{"formula": "Sr3LaSn2O8", "sg": "P1", "xc": "ML-r2SCAN+U", "shear modulus [GPa]": 52}
{"formula": "amorphous Si70P23Fe7 oxide", "xc": "ML-r2SCAN+rVV10", "remark": "a learned potential made the glass", "gravimetric density [g/cm³]": 2.41}